1. tetragonal LaCuSn2Pd (space group I-4m2): ML-r2SCAN hyperbolic bandwidth 0.000 eV
2. rhombohedral SrPdInB (space group R3m): ML-r2SCAN opaque-surface solar absorptance α_sol 40.8 %